| compound | symmetry | system | theory | activation barrier for hopping [eV] |
|---|---|---|---|---|
| Sr3ZnO4 (strontium zinc oxide) | Cmmm, orthorhombic | migration of the zinc vacancy, ion charge: 3, path: the easiest | ML-r²SCAN on a learned potential's paths | 1.4 |
| AlSi (aluminum silicide) | I4/mmm, tetragonal | migration of the silicon vacancy, path: the easiest | ML-r²SCAN on a learned potential's paths | 0.5 |
| LiAcOS | P4/nmm | Li migration by the vacancy mechanism, charge: 3, path: the easiest | ML-HSE06 on a learned potential's paths | 0.7 |
| BaLa3LuZr4O15 | C2/c | La migration by the vacancy mechanism, charge: 2, path: the easiest | ML-r²SCAN on a learned potential's paths | 3.1 |
| Cd2CuO3 (cadmium copper oxide) | Immm, orthorhombic | migration of the cadmium vacancy, ion charge: 2, path: the easiest | ML-HSE06 on a learned potential's paths | 0.9 |
| Ba8GaRh7F40 (barium gallium rhodium fluoride) | P-1, triclinic | diffusion of interstitial fluorine, ion charge: -1, path: the easiest | ML-r²SCAN on a learned potential's paths | 0.6 |
| Zr-Ni-Rh compound Zr3Ni8Rh | R3m, rhombohedral | migration of the nickel vacancy, path: the easiest | ML-r²SCAN on a learned potential's paths | 1.2 |
| Sr2NiMoO6 (strontium nickel molybdenum oxide) | Fm-3m, cubic | migration of the strontium vacancy, ion charge: 2, path: the easiest | ML-r²SCAN+U on a learned potential's paths | 3.5 |
| BaHg2O2 (barium mercury oxide) | I4_1/amd, tetragonal | migration of the mercury vacancy, ion charge: 1, path: the easiest | ML-r²SCAN on a learned potential's paths | 0.6 |
| PbGa3Te4 | Pm-3m | Ga migration by the vacancy mechanism, charge: 2, path: the easiest | ML-HSE06 on a learned potential's paths | 0.9 |
| GeS2Sc3 | P-3m1, trigonal | migration of the sulfur vacancy, path: the easiest | ML-r²SCAN on a learned potential's paths | 2.8 |
| C2GaN | P6_3/mmc, hexagonal | migration of the nitrogen vacancy, path: the easiest | ML-r²SCAN on a learned potential's paths | 2.1 |